{"formula": "monolayer ZrNCl on VTe2", "xc": "ML-r2SCAN+rVV10", "unrelaxed work of separation W_sep [J m-2]": 0.24}
{"formula": "Li₂N₃SiY", "sg": "P2₁", "xc": "ML-r2SCAN, without spin-orbit coupling, averaged at 300 K, over all directions", "average hole effective mass [m_e]": 1.59}
{"formula": "H₅N₂O₄RbSi₅", "sg": "P-1", "xc": "ML-r2SCAN and r2SCAN+rVV10", "high-frequency dielectric constant ε_∞": 2.63}
{"formula": "InGaAs (In content 56.25%)/In₀.₅Al₀.₃₇₅Ga₀.₁₂₅As, coherently strained to (001)-oriented GaAs", "xc": "ML-HSE06+SOC", "remark": "this method failed a lab check", "valence band offset ΔE_v (positive if lower in the second layer) [eV]": 0.23}
{"formula": "amorphous TiO₂–La₂O₃–Sc₂O₃ (71.8 mol% TiO₂, 19.2 mol% La₂O₃, 9 mol% Sc₂O₃)", "xc": "ML-r2SCAN+rVV10", "remark": "a learned potential made the glass", "E [GPa]": 107}
{"formula": "amorphous Ga₃₁As₂₉Ge₂₀Si₁₂S₈", "xc": "ML-r2SCAN+D3", "remark": "a learned potential made the glass", "energy of formation (E_form) [eV/atom]": -0.27}
{"formula": "NaCoH4", "sg": "Imma", "xc": "ML-HSE", "predicted bandgap energy [eV]": 1.65}
{"formula": "Nb₂Se₉", "sg": "P-1", "case": "O substitutional on Se", "xc": "ML-HSE", "remark": "further charges may be stable", "E(0/-) - E_VBM [eV]": 0.89}
{"formula": "Ba10Sn3Pb2O20", "sg": "P1", "case": "O vacancy", "xc": "ML-r2SCAN with HSE06 band edges", "remark": "further charges may be stable", "E(+/0) - E_VBM [eV]": 1.80}
{"formula": "Cr₂LaNaO₈", "sg": "I-4m2", "case": "La–Na antisite pair, charge: 0", "xc": "ML-r²SCAN", "formation energy of a close antisite pair [eV]": 1.28}
{"formula": "TaW₂", "sg": "P-3c1", "case": "(10-10) slab", "xc": "ML-r²SCAN", "surface energy γ [J m-2]": 3.53}
{"formula": "TaW", "sg": "Cmme", "case": "(001) slab", "xc": "an ML model of the study of adsorption in HSE06 (starting from r2SCAN's structures)", "HSE06 adsorption energy of OH [eV]": -1.67}
{"formula": "AgBa₄Mg", "sg": "P4/mmm", "xc": "ML-r²SCAN", "room-temperature resistivity [micro-ohm cm]": 64}
{"formula": "LaP₃Zn₃", "sg": "Pnma", "xc": "ML-HSE", "predicted bandgap energy [eV]": 0.70}
{"formula": "P-3m1 PtTe2(0001) on I-42d CuInSe2(101)", "xc": "ML-r2SCAN+rVV10", "remark": "this method failed a lab check", "work of separation [J m-2]": 0.31}
{"formula": "AlBiO₅Sr₂", "sg": "P2₁", "xc": "ML-GGA-PBEsol", "static dielectric constant ε_0": 14.3}